Surrogate-model predictions

{"compound": "NbTe2 (10-1) (C2/m)/LiPd (10-11) (P-6m2) junction", "method": "ML-predicted r2SCAN+rVV10", "interfacial work of separation [J/m2]": 1.17}